Task: estimate the ML-r2SCAN result for MoRhF6 in P-1 (temp. 300 K).
Answer: κ_L (isotopically pure) 11.0 W/(m K)

Q: What does ML-r2SCAN give for SrPd2Al8 in C2/m?
A: The estimated VBM–CBM gap is 0.00 eV.

Task: estimate the ML-r2SCAN+rVV10 result for a-La19.8Hf7Zr5.9Ti4O63.4 (remark: a learned potential made the glass).
Answer: ΔE_form -3.72 eV/atom

Q: What does ML-r2SCAN+rVV10 give for PtSn(10-11) (P63/mmc)/TiC(100) (Fm-3m) (remark: this method failed a lab check)?
A: The ideal work of separation (W_sep) is 2.32 J/m².

Q: What does ML-r2SCAN and r2SCAN+rVV10 give for Na6Fe2SiGeS10 in P1?
A: The static relative permittivity is 9.2.

Task: estimate the ML-r2SCAN+rVV10 result for Ti3ZnO in Pm-3m.
Answer: bulk modulus K 160 GPa

Q: What does ML-r2SCAN give for amorphous Ta7Cu3 alloy (remark: a learned potential made the glass; the modulus is about 15% above a fully relaxed glass's)?
A: The modulus of elasticity in tension is 131 GPa.

Q: What does ML-r2SCAN+rVV10 give for Cd4SSe3 in P-43m?
A: The average linear thermal expansion coefficient at 300 K is 3.5 10⁻⁶/K.

Q: What does ML-r2SCAN give for α-PbO2-type ZnF2(100) surface?
A: The valence band maximum below the vacuum level is 8.44 eV.

Task: estimate the ML-r2SCAN+rVV10 with HSE06 band edges result for a nitrogen-on-oxygen substitution in PaOI2 in C2/m (remark: further charges may be stable).
Answer: (+1/0) charge transition level above the VBM 0.35 eV

Q: What does ML-r2SCAN give for PtGe2O6 in P21/c?
A: The formation energy from the elements is -1.40 eV/atom.

Q: What does ML-r2SCAN+rVV10 with HSE06 band edges give for a LaOF(100) (P4/nmm)/BN(0001) (P63/mmc) junction?
A: The valence band step from BN to LaOF is 0.94 eV.

Task: estimate the ML-r2SCAN result for ErGa2 on Si(001), with segregated P.
Answer: interfacial energy 0.60 J/m²

Task: estimate the ML-r2SCAN result for Nb6BeSn(211) surface in Pm-3.
Answer: specific surface energy 1.90 J/m²

Q: What does an ML model of the study of adsorption in HSE06 (starting from r2SCAN+rVV10's structures) give for NbTc2(110) surface in I4/mmm?
A: The E_ads of CO (HSE06) is -2.26 eV.

Q: What does ML-r2SCAN+rVV10 give for C12H8N2O9P2VNi2 in P-1?
A: The electron band mass is 12.6 m₀.